compound; space group; case; theory; remark; result
SrCa(CO3)2; Pmc21; Li on Ca's site; ML-r2SCAN with HSE06 band edges; further charges may be stable; ε(0/-) − Ev 1.76 eV
AuZn₅; Cmmm; -; ML-r2SCAN; -; E_form -0.06 eV per atom
Hf₂Zn₃Al; Pmm2; neutral zinc vacancy defect (Vac_Zn), Zn-rich; ML-r2SCAN; -; formation enthalpy 1.89 eV
Ni₇In₄ (001) surface; P2₁2₁2; -; ML-RPBE; -; RPBE adsorption energy of C 2.36 eV
a-CoZrFe (atomic ratio Co:Zr:Fe = 83:12:5); -; -; ML-r2SCAN; "a learned potential made the glass; the modulus is about 15% above a fully relaxed glass's"; modulus of elasticity 146 GPa
CsCoO₂; P6₃/mmc; -; ML-r2SCAN+U; -; optical permittivity ε_opt 5.08
molybdenum diboride; P6/mmm; -; ML-r2SCAN; -; direction-averaged coefficient of linear thermal expansion (CLTE) at 300 K 7.0 ppm/K
Sb(0001) on YF3(010) (β-YF3 structure); -; -; ML-r2SCAN+rVV10 with HSE06 band edges; -; electron Schottky barrier 3.97 eV
Tl₃NpPb₂Se₆; C2/m; -; ML-HSE06; -; estimated bandgap 0.40 eV
In₃AsSe₆; P1̄; selenium-on-arsenic antisite defect (Se_As); ML-HSE06; further charges may be stable; ε(0/-) − Ev 0.80 eV
AcPr₃H₁₀C₃₀O₂₆; R3; -; ML-r2SCAN+rVV10; -; electron effective mass 8.0 m₀
ordered CdSn₀.₅Ge₀.₅P₂; I4̄; thulium on the cadmium site (Tm_Cd); ML-HSE06; "further charges may be stable; 4f levels left out"; ε(+/0) − Ev 1.43 eV